Calculated results with some random noise added

The first-neighbour pair formed by Lu on the Hf sublattice and Zr occupying one Hf site in monoclinic HfO2 in P21/c was studied in approximate HSE06, where its energy of the 0/-1 transition above the valence band top equals 0.66 eV.